# Output of a DFT surrogate for possibly hypothetical materials

We ran ML-r2SCAN+rVV10 with HSE06 band edges on Hg(Zn) in ZnHgTe2 (Pmn2_1, #31) (in the growth environment that most promotes this defect) (remark: further charges may be stable) and found that its formation energy ΔE_f with the Fermi level at the center of the bandgap is 0.02 eV.
When Pb(Zn) in Zn3Ag2F8 (C2/m, #12) (in the growth environment that most promotes this defect) is calculated with ML-r2SCAN with HSE06 band edges (remark: further charges may be stable), the formation energy ΔE_f with the Fermi level at the center of the bandgap is 0.70 eV.
We ran ML-r2SCAN+rVV10 with HSE06 band edges on Al on Mg's site in MgGeSb2 (I-42d) (in the growth that favours it most) (remark: further charges may be stable) and found that its formation energy ΔE_f with the Fermi level at the center of the bandgap is 0.52 eV.
When O(Ge) in Ge3TeO2 (P3m1, #156) (in the growth environment that most promotes this defect) is calculated with ML-r2SCAN+rVV10 with HSE06 band edges (remark: further charges may be stable), the formation energy ΔE_f with the Fermi level at the center of the bandgap is 0.95 eV.
We ran ML-r2SCAN with HSE06 band edges on substitutional vanadium on the Ca site in triclinic CaSi2O5 (in the growth environment that most promotes this defect) (remark: further charges may be stable) and found that its formation energy ΔE_f with the Fermi level at the center of the bandgap is 1.23 eV.
We ran ML-r2SCAN with HSE06 band edges on V(Al) in AlLiSe2 (I-42d, #122) (in the growth environment that most promotes this defect) (remark: further charges may be stable) and found that its formation energy ΔE_f with the Fermi level at the center of the bandgap is 2.11 eV.
When interstitial H in MnSe (P63mc) is calculated with an ML model of the study of a defect (r2SCAN, against HSE06's band edges) (remark: further charges may be stable), the E_f(defect) at E_F = (E_V + E_C)/2 for the most favorable chemical potentials is 1.93 eV.
When Pd(P) in Gd3K3P4S16 (C2/c, #15) (in the growth environment that most promotes this defect) is calculated with ML-r2SCAN+rVV10 with HSE06 band edges (remark: further charges may be stable), the formation energy ΔE_f with the Fermi level at the center of the bandgap is 1.84 eV.